- Na16Hg3Te8 (space group I4/mmm, No. 139): ML-r2SCAN+U+rVV10 and PBEsol+U high-frequency dielectric constant 6.4
- Ca3Y2Sb4 (space group C222_1, No. 20): ML-r2SCAN (remark: without LO-TO splitting) maximum zone-center phonon frequency (no LO-TO splitting) 218 cm⁻¹